Properties predicted by machine learning for known or invented materials:

ML-r²SCAN+rVV10 run on monoclinic AlGe2Bi(110) surface (space group #9) finished: surface energy = 0.76 J/m2
ML-r²SCAN+rVV10 with HSE06 band edges run on L12 HfIr3 (100) deposited on rhombohedral NiBr2 (0001) (remark: this method failed a lab check) finished: electron barrier = 1.01 eV
ML-r²SCAN+rVV10 run on hexagonal SrRh2Pt3 (space group #191) finished: shear modulus = 85 GPa
ML-r2SCAN run on orthorhombic PrMgSn (space group #62) finished: plasma frequency = 2.49 eV
ML-r²SCAN with HSE06 band edges run on orthorhombic CZSiS (Cu2ZnSiS4) (space group #31), sulfur vacancy (V_S), in the growth limit that most favours this defect (remark: further charges may be stable) finished: formation energy with Fermi level in mid gap = 2.17 eV
ML-PBEsol run on orthorhombic Fe3Ru(001) surface (space group #59) finished: surface energy = 3.09 J/m2
ML-r²SCAN+rVV10 run on W (110)/C40-type VSi2 (11−21) interface (remark: this method failed a lab check) finished: work of separation = 4.76 J/m²
ML-HSE06+SOC run on InxGa1−xAs (x = 0.625)/Al0.1875Ga0.8125As0.5625Sb0.4375, coherently strained to (001)-oriented InP (remark: this method failed a lab check) finished: electron barrier from the first layer into the second = 0.66 eV
ML-r2SCAN run on non-crystalline Al2O3-La2O3 (molar ratio 73:27) (remark: a learned potential made the glass) finished: static dielectric constant = 13.1
ML-r2SCAN run on tetragonal Cu2BeSiS4 (space group #121) finished: shear modulus = 46.3 GPa
ML-DD-RSH-CAM run on tetragonal Ba6Ga2O9 (space group #87), oxygen vacancy (V_O) (remark: further charges may be stable) finished: transition level above valence band (+1/0) = 4.14 eV
ML-r2SCAN run on orthorhombic caesium zinc phosphate (CsZnPO4) (space group #33) finished: estimated band gap = 4.78 eV
ML-r²SCAN with hybrid band edges run on amorphous In1O1.09N0.27 on monolayer MoS2 (remark: a learned potential made the glass; this method failed a lab check) finished: electron barrier = -0.72 eV
ML-r²SCAN+rVV10 run on orthorhombic Cd3SiSe5 (space group #31) finished: energy of formation = -0.64 eV/atom
ML-r2SCAN run on tetragonal BaSrAlGaCu2Si4 (space group #119) finished: shear modulus = 48.3 GPa
ML-r²SCAN+rVV10 with HSE06 band edges run on Au(001) on ThO2(110) (fluorite structure) finished: electron barrier = 4.01 eV
ML-r²SCAN+rVV10 run on Fm-3m CaS(100) on P63mc MoN(10-10) (remark: this method failed a lab check) finished: work of separation = 1.09 J/m²
ML-HSE06 run on trigonal Mn2HfSe4 (space group #164) finished: estimated band gap = 1.22 eV
ML-r2SCAN run on triclinic Rb2RaZn2Si2H10(011) surface (space group #2) finished: ionization energy = 4.33 eV
ML-HSE06 run on rhombohedral B7AsP6(01-12) surface (space group #160), from the bulk band edges finished: ionization energy = 5.48 eV
ML-HSE06 run on CaB2C6 (space group Amm2), B on Ca's site (remark: further charges may be stable) finished: transition level above valence band (0/-1) = 0.86 eV
ML-r2SCAN run on amorphous Sb89Sr11 oxynitride with 30% N (remark: a learned potential made the glass) finished: formation energy = -1.36 eV/atom
ML-r²SCAN+rVV10 with HSE06 band edges run on fcc Co (110) deposited on tetragonal Bi2O2Se (112) (remark: this method failed a lab check) finished: electron barrier = -0.47 eV
ML-r²SCAN+rVV10 run on orthorhombic Ba4Sb2Se(130) surface (space group #55) finished: surface energy = 0.53 J/m2